Estimated by a model fitted to DFT

ML-r²SCAN+rVV10 gives Fm-3m InTe(110) on I-42d CuInTe2(110) (remark: this method failed a lab check: work of separation) a work of separation of 0.66 J/m².
ML-r²SCAN+rVV10 predicts that the CoGa (110) (Pm-3m)/LaSn3 (100) (Pm-3m) interface has a work of separation of 2.05 J/m².
ML-r²SCAN+rVV10 gives the MoP (10-11) (P-6m2)/TiO (001) (C2/m) interface a work of separation of 2.69 J/m².
ML-r²SCAN+rVV10 gives the TaN (10-10) (P-62m)/Hf3Si2 (100) (P4/mbm) interface a work of separation of 4.03 J/m².
ML-r²SCAN+rVV10 gives the TmMg (110) (Pm-3m)/Mg3NF3 (100) (Pm-3m) interface (remark: this method failed a lab check: work of separation) a work of separation of 1.19 J/m².
ML-r²SCAN+rVV10 predicts that the OsAl2 (101) (I4/mmm)/CrN (100) (Fm-3m) interface has a work of separation of 2.47 J/m².
ML-r²SCAN+rVV10 predicts that the Sr2Ru3O10 (10-1) (C2/m)/PaAs (100) (Fm-3m) interface has a work of separation of 4.99 J/m².
ML-r²SCAN+rVV10 gives the Ar (111) (Fm-3m)/GeO2 (100) (P42/mnm) interface a work of separation of 0.14 J/m².
ML-r²SCAN+rVV10 predicts that the ScPt (110) (Pm-3m)/NaInSe2 (10-14) (R-3m) interface (remark: this method failed a lab check: work of separation) has a work of separation of 1.22 J/m².
ML-r²SCAN+rVV10 predicts that the SrCl2 (110) (Fm-3m)/Ag2O (100) (Pn-3m) interface has a work of separation of 1 J/m².
ML-r²SCAN+rVV10 gives the O-ended PtCoO2 (0001)–Pb (001) interface (remark: this method has passed no lab check, and failed one on pairs that react) a work of separation of 2.27 J/m².
ML-r²SCAN+rVV10 predicts that Pnma CaTiO3(010) on R-3 BaSnF6(10-10) has a work of separation of 0.99 J/m².
ML-r²SCAN+rVV10 gives the BaSnO3 (100) (Pm-3m)/BiInO3 (010) (Pna21) interface a work of separation of 1.43 J/m².
ML-r²SCAN+rVV10 predicts that the Ir2P (110) (Fm-3m)/Na2HgO2 (001) (I4/mmm) interface (remark: this method failed a lab check: work of separation) has a work of separation of 0.48 J/m².
ML-r²SCAN+rVV10 predicts that the HgCdTe2 (100) (P-4m2) [zincblende (110)]/Si3Ge (112) (P-4m2) [diamond structure (110)] interface has a work of separation of 1.33 J/m².
ML-r²SCAN+rVV10 predicts that the Ag (110) (Fm-3m)/NaHF2 (01-12) (R-3m) interface (remark: this method failed a lab check: work of separation) has a work of separation of 0.34 J/m².
ML-r²SCAN+rVV10 predicts that the TiRu (100) (Pm-3m)/Tm (0001) (P63/mmc) interface has a work of separation of 4.29 J/m².
ML-r²SCAN+rVV10 predicts that the Mn5Ge3 (10-10) (P63/mcm)/LaZn (100) (Pm-3m) interface has a work of separation of 2.51 J/m².
ML-r²SCAN+rVV10 predicts that the Ni3S2 (10-11) (R32)/Sc5Ge3 (0001) (P63/mcm) interface has a work of separation of 2.92 J/m².
ML-r²SCAN+rVV10 gives Pm-3m SmRh(100) on Fm-3m Pt(110) a work of separation of 4.71 J/m².
ML-r²SCAN+rVV10 gives the K-ended KMgF3 (001)–RuAl (110) interface (remark: this method failed a lab check: a work of adhesion's change between two substrates) a work of separation of 0.25 J/m².
ML-r²SCAN+rVV10 gives the Al (111) (Fm-3m)/Li (110) (Im-3m) interface a work of separation of 1.43 J/m².
ML-r²SCAN+rVV10 predicts that Cmcm ScSi(010) on Fm-3m MnSe(100) (remark: this method failed a lab check: work of separation) has a work of separation of 1.87 J/m².
ML-r²SCAN+rVV10 predicts that the Y2BiO2 (001) (I4/mmm)/TiO2 (112) (I41/amd) interface (remark: this method failed a lab check: work of separation) has a work of separation of 2.43 J/m².
ML-r²SCAN+rVV10 gives R-3c Ni3C(01-12) on Pm-3m YPt3(111) a work of separation of 3.65 J/m².
ML-r²SCAN+rVV10 gives the HoTl (111) (Pm-3m)/TaSi2 (0001) (P6422) interface a work of separation of 2.67 J/m².
ML-r²SCAN+rVV10 predicts that P6/mmm TiB2(0001) on Fm-3m La(100) has a work of separation of 4.04 J/m².
ML-r²SCAN+rVV10 gives R-3c NaNO3(10-14) on I41/a BaMoO4(112) a work of separation of 0.51 J/m².
ML-r²SCAN+rVV10 predicts that Ce(111) on O-ended PtCoO2(01−11) (delafossite structure) (remark: this method has passed no lab check, and failed one on pairs that react) has a work of separation of 4.1 J/m².
ML-r²SCAN+rVV10 gives the Tm (0001) (P63/mmc)/LaAlO3 (10-11) (R-3c) interface (remark: this method failed a lab check: work of separation) a work of separation of 2.29 J/m².
ML-r²SCAN+rVV10 gives the LaCu2 (0001) (P6/mmm)/YZn (100) (Pm-3m) interface a work of separation of 3.09 J/m².
ML-r²SCAN+rVV10 gives the V (110) (Im-3m)/CaHI (001) (P4/nmm) interface (remark: this method failed a lab check: work of separation) a work of separation of 0.43 J/m².